Output of a DFT surrogate for possibly hypothetical materials:

formula; space group; method; refractive index for 589 nm light polarised parallel to the c-axis
orthorhombic BaGaH5; Pnma; ML-r2SCAN shifted to the HSE06 gap; 2.0
rhombohedral InI3 (indium(III) iodide); R-3; ML-r2SCAN shifted to the HSE06 gap + spin-orbit coupling; 2.5
rhombohedral La3Cu4B8RuO24; R-3; ML-r2SCAN+U shifted to the HSE06 gap; 2.3
tetragonal Mg2ZnAs2; I4_1/acd; ML-r2SCAN+rVV10 shifted to the HSE06 gap; 3.9
orthorhombic K2ZnTe2; Ibam; ML-r2SCAN shifted to the HSE06 gap + spin-orbit coupling; 2.5
SrBi2Mo2O10; Ama2; ML-r2SCAN+rVV10 shifted to the HSE06 gap; 2.3
tetragonal Cs4Rb2MgV2PoO8; I-4; ML-r2SCAN shifted to the HSE06 gap; 2.0
trigonal FrPTeO6; P312; ML-r2SCAN shifted to the HSE06 gap; 1.7